Surrogate-model predictions

At the ML-estimated r²SCAN+rVV10 level, tetragonal trinickel phosphide (110) deposited on δ-NbN(100) shows a work of separation per unit area of 2.36 J m⁻². According to ML-estimated r²SCAN+rVV10, hexagonal silver cobalt oxide (0001) deposited on titanium dioxide (110) [P4$_2$/mnm] has a work of separation per unit area of 0.94 J m⁻². According to ML-estimated r²SCAN+rVV10, fcc nickel(110) deposited on tetragonal Pt$_3$Ge(211) has a work of separation per unit area of 3.79 J m⁻². At the ML-estimated r²SCAN+rVV10 level, tetragonal ditungsten boride (001) deposited on hexagonal nickel antimonide (10$\bar{1}$0) shows a work of separation per unit area of 2.99 J m⁻².